Throughout this document, values are a machine-learned model's estimates of what the named functional would produce, not calculations or measurements. Some random noise has been added.

For a Cl–Ag defect pair (Cl_i–Ag_i) in antiferrodistortive SrTiO3, we find the surrogate HSE06 binding energy (positive if they attract) (between neutral defects) to be 2.7 eV.
Our surrogate HSE06 estimate of the E_bind (positive means attraction) for neutral defects for the Si(O)–Sc(Zr) pair in monoclinic zirconium dioxide is about 1.1 eV.
Checked the surrogate HSE06 E_bind (neutral defects, positive means attraction) for a H interstitial next to a Li interstitial in cubic Sc2O3 (Ia-3) and got about 0.1 eV.
For a vacancy–Mg defect pair (v_Ga–Mg_Zn) in IGZO (InGaZnO4) (P2/m, no. 10, ordered alloy), surrogate HSE06 gives the binding energy (positive if they attract) (between neutral defects) as 0.0 eV.
Based on surrogate HSE06, the binding energy (positive if they attract) (between neutral defects) for a nearest-neighbor Re_Zr–S_i pair in monoclinic O2Zr is estimated at 1.2 eV.
The short answer is that the surrogate HSE06 binding energy (positive if they attract) (between neutral defects) for interstitial B next to interstitial Cr in zinc-blende GaP (F-43m) is 2.6 eV.
The E_bind (neutral pair from neutral constituents, isolated defects minus complex) that surrogate HSE06 assigns to the Y_Si–Hᵢ complex in 4H-SiC (#186) is 3.48 eV.
Question: For the complex formed by an oxygen interstitial and a manganese interstitial in 2H-WS₂ (P6₃/mmc), what is the binding energy Eb (energy cost of separating the pair) for neutral pair from neutral constituents in surrogate HSE06? Answer: about 1.8 eV.
